Surrogate-model predictions

{"formula": "FeP2(101) (Pnnm) on BaSrTi2O6(110) (I4mm) [perovskite (100)]", "xc": "surrogate r²SCAN+rVV10", "work of separation [J/m²]": 1.84}
{"formula": "TiSi2(001) (Fddd) on KNO3(11-20) (R3m)", "xc": "surrogate r²SCAN+rVV10", "remark": "this method failed a lab check: work of separation", "work of separation [J/m²]": 1.32}
{"formula": "I4/m Nb5Te4(100) on Fm-3m SrTe(100)", "xc": "surrogate r²SCAN+rVV10", "remark": "this method failed a lab check: work of separation", "work of separation [J/m²]": 0.17}
{"formula": "Mo2C(101) (Pbcn) on SrBr2(100) (P4/n)", "xc": "surrogate r²SCAN+rVV10", "remark": "this method failed a lab check: work of separation", "work of separation [J/m²]": 1.09}
{"formula": "PtAl(110) (P2_13) on C(110) (Fd-3m)", "xc": "surrogate r²SCAN+rVV10", "remark": "this method failed a lab check: work of separation", "work of separation [J/m²]": 3.67}
{"formula": "P63/mmc K3Bi(0001) on P6322 CaTa4O11(11-20)", "xc": "surrogate r²SCAN+rVV10", "work of separation [J/m²]": 1.22}
{"formula": "Ir(111) (Fm-3m) on BaSiO3(001) (P2_12_12_1)", "xc": "surrogate r²SCAN+rVV10", "remark": "this method failed a lab check: work of separation", "work of separation [J/m²]": 1.09}
{"formula": "P63/mcm Ta5N6(0001) on Fd-3m ZrMo2(111)", "xc": "surrogate r²SCAN+rVV10", "work of separation [J/m²]": 4.8}
{"formula": "Im-3m Cs(110) on P4/mbm Mo3B2(110)", "xc": "surrogate r²SCAN+rVV10", "work of separation [J/m²]": 1.19}
{"formula": "interface between Zn(0001) and Al2SiO5(001)", "xc": "surrogate r²SCAN+rVV10", "remark": "this method failed a lab check: a work of adhesion's change between two substrates", "work of separation [J/m²]": 0.55}
{"formula": "Nb2O5(001) (C2/c) on Sc2Si2O7(110) (C2/m)", "xc": "surrogate r²SCAN+rVV10", "work of separation [J/m²]": 0.86}
{"formula": "AlInAs2(001) (P-4m2) [zincblende (100)] on GaSb(100) (F-43m)", "xc": "surrogate r²SCAN+rVV10", "work of separation [J/m²]": 1.94}
{"formula": "HfGe2(021) (Cmcm) on YPd3(110) (Pm-3m)", "xc": "surrogate r²SCAN+rVV10", "work of separation [J/m²]": 3.26}
{"formula": "TiW(111) (Fd-3m) [bcc (111)] on Ga(001) (Cmce)", "xc": "surrogate r²SCAN+rVV10", "work of separation [J/m²]": 4.17}
{"formula": "FePd(101) (P4/mmm) on SrAgP(10-12) (P6_3/mmc)", "xc": "surrogate r²SCAN+rVV10", "remark": "this method failed a lab check: work of separation", "work of separation [J/m²]": 2.05}
{"formula": "interface between Li(110) and BeAl2O4(101)", "xc": "surrogate r²SCAN+rVV10", "remark": "this method failed a lab check: a work of adhesion's change between two substrates", "work of separation [J/m²]": 1.67}
{"formula": "interface between Ca(111) and LaScO3(010)", "xc": "surrogate r²SCAN+rVV10", "remark": "this method failed a lab check: a work of adhesion's change between two substrates", "work of separation [J/m²]": 1.82}
{"formula": "CoCr2O4(110) (Fd-3m) on CdS(110) (F-43m)", "xc": "surrogate r²SCAN+rVV10", "work of separation [J/m²]": 1.17}
{"formula": "Pnma CaSnO3(010) on R-3m Al4C3(0001)", "xc": "surrogate r²SCAN+rVV10", "work of separation [J/m²]": 1.75}
{"formula": "SiO2(101) (P4_12_12) on Sr2Ge(001) (Pnma)", "xc": "surrogate r²SCAN+rVV10", "work of separation [J/m²]": 2.75}
{"formula": "Ccce AuSn4(001) on P-3m1 CaMg2As2(0001)", "xc": "surrogate r²SCAN+rVV10", "remark": "this method failed a lab check: work of separation", "work of separation [J/m²]": 0.78}
{"formula": "NbB2(0001) (P6/mmm) on TaB(010) (Cmcm)", "xc": "surrogate r²SCAN+rVV10", "work of separation [J/m²]": 6.02}
{"formula": "Mo(110) on LaGaO3(010) (orthorhombic perovskite structure)", "xc": "surrogate r²SCAN+rVV10", "remark": "this method failed a lab check: a work of adhesion's change between two substrates", "work of separation [J/m²]": 2.88}
{"formula": "Cu(100) (Fm-3m) on SiS2(010) (Ibam)", "xc": "surrogate r²SCAN+rVV10", "remark": "this method failed a lab check: work of separation", "work of separation [J/m²]": 0.53}